formula & space group & system & functional & remark & transition level above valence band (0/-1) [eV] \\
\hline
silica (SiO2) & P3221, No. 154 & Nb(Si) & ML-DFT-HSE06 & further charges may be stable & 6.33 \\
Li2SnSeS4 & Pmn21, No. 31 & Mn(Sn) & ML-DFT-HSE06 & further charges may be stable & 0.80 \\
Ca2Y2O5 & Cmcm, No. 63 & O(i) & ML-DFT-HSE06 & further charges may be stable & 2.21 \\
Sc3InS6 & R3, No. 146 & Ni(Sc) & ML-DFT-HSE06 & further charges may be stable & 0.37 \\
scandium nitride (ScN) & Fm-3m, No. 225 & C(N) & ML-r2SCAN with HSE06 band edges & further charges may be stable & 0.35 \\
Si2As2O7 & P-1, No. 2 & Nb(Si) & ML-DFT-HSE06 & further charges may be stable & 4.40 \\
ZnP2S6 & C2/c, No. 15 & S(Zn) & ML-r2SCAN with HSE06 band edges & further charges may be stable & 1.90 \\
CdAl4As4Se & R3m, No. 160 & Be(Al) & ML-DFT-HSE06 & further charges may be stable & 0.13 \\
calcium orthostannate (Ca2SnO4) & Pbam, No. 55 & Sb(Sn) & ML-r2SCAN with HSE06 band edges & further charges may be stable & 4.00 \\
ZnNiSi2N4 & I-4, No. 82 & Cu(Zn) & ML-DD-RSH-CAM & further charges may be stable & 2.40 \\
CdSnSbP & Cc, No. 9 & Pd(Sn) & ML-r2SCAN+rVV10 with HSE06 band edges & further charges may be stable & 0.30 \\
ZnAlSbTe & R3m & Li on Zn's site & ML-r2SCAN+rVV10 with HSE06 band edges & further charges may be stable & 0.04 \\
SnGeSe3 & P21/c, No. 14 & Zr(Ge) & ML-DFT-HSE06 & further charges may be stable & 1.30 \\
ZnAl2GeN4 & I-42m, No. 121 & Co(Al) & ML-DFT-HSE06 & further charges may be stable & 2.00 \\
Cs2Er2MgZn3Te8 & P21 & As on Te's site & ML-r2SCAN+rVV10 with HSE06 band edges & further charges may be stable; 4f levels left out & 0.25 \\
CdGaON & Pca21, No. 29 & Li(Cd) & ML-DFT-HSE06 & further charges may be stable & 0.77 \\
AgAlTeS & I212121, No. 24 & As(S) & ML-r2SCAN+rVV10 with HSE06 band edges & further charges may be stable & 1.06 \\
CdGa4P4S & R3m, No. 160 & C(S) & ML-r2SCAN with HSE06 band edges & further charges may be stable & 0.32 \\
Ag2SiTeSe2 & Cmc21, No. 36 & C(Si) & ML-DFT-HSE06 & further charges may be stable & 0.74 \\
ScVWO7 & C2/m & F on O's site & ML-DFT-HSE06 & further charges may be stable & 4.29 \\
MgP2 & Pna21 & Au on Mg's site & ML-DFT-HSE06 & further charges may be stable & 0.83 \\
BaSrAsF & P3, No. 143 & O(F) & ML-DFT-HSE06 & further charges may be stable & 0.21 \\
Zr2SeS3 & C2/m & Ce on Zr's site & ML-r2SCAN+rVV10 with HSE06 band edges & further charges may be stable & 1.17 \\
strontium hafnate (SrHfO3) & P212121, No. 19 & Ge(O) & ML-DFT-HSE06 & further charges may be stable & 3.68 \\
Bi2TeS2 & R3m, No. 160 & Pb(Bi) & ML-r2SCAN+rVV10 with HSE06 band edges & further charges may be stable & 0.03 \\
TlHgO(PO4) & C2/c, No. 15 & Nb(Tl) & ML-DD-RSH-CAM & further charges may be stable & 3.79 \\
silver dimolybdate (Ag2Mo2O7) & P-1, No. 2 & Ta(Mo) & ML-r2SCAN with HSE06 band edges & further charges may be stable & 0.74 \\
molybdenum disulphide (MoS2) & P63/mmc, No. 194 & Ni(Mo) & ML-r2SCAN+rVV10 with HSE06 band edges & further charges may be stable & 0.64 \\
Li2SnGeS4 & Cm & Ca on Sn's site & ML-DFT-HSE06 & further charges may be stable & 2.54 \\
YGa3N4 & Cm, No. 8 & Mg(Ga) & ML-r2SCAN with HSE06 band edges & further charges may be stable & 0.63 \\
CdBeTe2 & Cm, No. 8 & Li(Be) & ML-DFT-HSE06 & further charges may be stable & 0.06 \\
ordered AlSb0.5As0.5 & I-42d, No. 122 & Fe(As) & ML-DFT-HSE06 & further charges may be stable & 0.45 \\